| crystal | space group | method | shear modulus μ [GPa] |
|---|---|---|---|
| W-Au-Ru compound W₁₆Au₁₅Ru | Immm, No. 71 | ML-LDA | 79 |
| Ta-Zn-Ru-Pt compound Ta₄Zn₄RuPt₂ | P6mm, No. 183 | ML-r²SCAN | 85 |